Estimates from a network trained on simulations for materials that may not exist.

ML-r2SCAN+rVV10 with HSE06 band edges run on Cr(110) on a NaCl(001) substrate finished: n-SBH = 1.9 eV
ML-r2SCAN+rVV10 with HSE06 band edges run on Ga(010) on a ZnO(11−20) substrate finished: n-SBH = -0.1 eV
ML-r2SCAN+rVV10 with HSE06 band edges run on Re(0001) on an YPO4(100) substrate finished: n-SBH = 3.6 eV
ML-r2SCAN+rVV10 with HSE06 band edges run on Tl(0001) on a Zr-terminated SrZrO3(101) substrate finished: n-SBH = 1.8 eV
ML-r2SCAN+rVV10 with HSE06 band edges run on Bi(0001) on a CaWO4(001) substrate finished: n-SBH = 1.2 eV
ML-r2SCAN+rVV10 with HSE06 band edges run on Sn(100) on Si3N4(10−10) (β-silicon nitride structure) finished: n-SBH = 3.5 eV
ML-r2SCAN+rVV10 with HSE06 band edges run on Pd(111) on a Ta2O5(110) substrate finished: n-SBH = 2.5 eV
ML-r2SCAN+rVV10 with HSE06 band edges run on Ag(001) on a ZnGa2O4(001) substrate finished: n-SBH = 1.0 eV
ML-r2SCAN+rVV10 with HSE06 band edges run on Al(001) on LiTaO3(10−10) (lithium niobate structure) finished: n-SBH = 0.7 eV
ML-r2SCAN+rVV10 with HSE06 band edges run on Cd(0001) on a BiOCl(001) substrate finished: n-SBH = -0.2 eV
ML-r2SCAN+rVV10 with HSE06 band edges run on Zn(0001) on a LaOCl(001) substrate finished: n-SBH = 1.7 eV
ML-r2SCAN+rVV10 with HSE06 band edges run on Cu3Au(111) on an YOF(0001) substrate finished: n-SBH = 3.5 eV
ML-r2SCAN+rVV10 with HSE06 band edges run on Ce(001) on MgF2(101) (rutile structure) finished: n-SBH = 2.0 eV
ML-r2SCAN+rVV10 with HSE06 band edges run on CuPd(110) on a Nb2O5(111) substrate finished: n-SBH = 0.7 eV
ML-r2SCAN+rVV10 with HSE06 band edges run on Bi(0001) on a rutile-structured SiO2(100) substrate finished: n-SBH = 2.0 eV
ML-r2SCAN+rVV10 with HSE06 band edges run on Ag(001) on a ZrO2-terminated BaZrO3(001) substrate finished: n-SBH = 1.6 eV